Surrogate-model predictions

ML-r²SCAN+rVV10 gives the TiH2(101)/BaO(100) interface (remark: this method failed a lab check: work of separation) a W_sep of 0.6 J/m².

ML-r²SCAN+rVV10 predicts that the MnIr(101)/YCu5(11-21) interface has a W_sep of 3.4 J/m².

ML-r²SCAN+rVV10 gives the TiAl(101)/BaNb2O6(001) interface (remark: this method failed a lab check: work of separation) a W_sep of 1.9 J/m².

ML-r²SCAN+rVV10 gives Im-3m Nb(110) on Fm-3m CdF2(110) (remark: this method failed a lab check: work of separation) a W_sep of 2.5 J/m².

ML-r²SCAN+rVV10 predicts that the MgPd(111)/HoTl(100) interface has a W_sep of 3.1 J/m².

ML-r²SCAN+rVV10 gives the Nb3B2(110)/Zr2Si(101) interface a W_sep of 4.5 J/m².

ML-r²SCAN+rVV10 gives Im-3m V(110) on P-3m1 CaMg2N2(10-11) (remark: this method failed a lab check: work of separation) a W_sep of 1.7 J/m².

ML-r²SCAN+rVV10 predicts that the K2SO4(001)/AlNbO4(20-1) interface has a W_sep of 0.6 J/m².

ML-r²SCAN+rVV10 predicts that Pnma LaAsTe(001) on F-43m ZnS(110) has a W_sep of 0.6 J/m².

ML-r²SCAN+rVV10 predicts that Ta2C(0001) with a Zr(0001) overlayer (remark: this method has passed no lab check, and failed one on pairs that react) has a W_sep of 4.6 J/m².

ML-r²SCAN+rVV10 predicts that the WC(10-10)/Al(111) interface has a W_sep of 3.6 J/m².

ML-r²SCAN+rVV10 gives the HoHg(100)/La2Si2O7(011) interface (remark: this method failed a lab check: work of separation) a W_sep of 2.1 J/m².

ML-r²SCAN+rVV10 predicts that the hexagonal Co(0001)/NbO(100) interface has a W_sep of 4.5 J/m².

ML-r²SCAN+rVV10 gives the Cu(100)/SiO2(110) (I-42d) interface (remark: this method failed a lab check: work of separation) a W_sep of 1.5 J/m².

ML-r²SCAN+rVV10 gives P21/m MoTe2(001) on I4/mmm NbGa3(101) a W_sep of 0.9 J/m².

ML-r²SCAN+rVV10 predicts that the Li(100)/MoSe2(0001) interface (remark: this method failed a lab check: work of separation) has a W_sep of 0.9 J/m².

ML-r²SCAN+rVV10 gives the IrGe(001)/SrMoO4(001) interface (remark: this method failed a lab check: work of separation) a W_sep of 0.6 J/m².

ML-r²SCAN+rVV10 predicts that the Nb(110)/MnTe(0001) interface (remark: this method failed a lab check: work of separation) has a W_sep of 1.9 J/m².

ML-r²SCAN+rVV10 predicts that the Nb4O5(201)/KDyS2(0001) interface (remark: this method failed a lab check: work of separation) has a W_sep of 0.4 J/m².

ML-r²SCAN+rVV10 predicts that Pm-3n V3Sb(110) on Pm-3m CsPbCl3(110) (remark: this method failed a lab check: work of separation) has a W_sep of 1.7 J/m².

ML-r²SCAN+rVV10 predicts that Pm-3m SmRh(110) on P-4m2 AlInAs2(100) [zincblende (110)] (remark: this method failed a lab check: work of separation) has a W_sep of 2 J/m².

ML-r²SCAN+rVV10 predicts that the ZrNi3(0001)/InSbS3(001) interface (remark: this method failed a lab check: work of separation) has a W_sep of 2.3 J/m².

ML-r²SCAN+rVV10 gives the Cs2SnCl6(110)/Ge(110) interface a W_sep of 0.7 J/m².

ML-r²SCAN+rVV10 predicts that the SrMg(111)/RuAl(110) interface has a W_sep of 2.4 J/m².

ML-r²SCAN+rVV10 predicts that the Sr2Ru3O10(10-1)/KMgH3(110) interface (remark: this method failed a lab check: work of separation) has a W_sep of 2.1 J/m².

ML-r²SCAN+rVV10 gives the ZnF2(110)/MgCl2(0001) interface a W_sep of 0.2 J/m².

ML-r²SCAN+rVV10 predicts that the Ta2Se3(10-1)/Nb3Ge(100) interface has a W_sep of 1.9 J/m².

ML-r²SCAN+rVV10 predicts that Cmcm LaRh(010) on Pnma NiSi(111) has a W_sep of 2.5 J/m².

ML-r²SCAN+rVV10 predicts that the Mg(10-10)/YSi(001) interface has a W_sep of 1.6 J/m².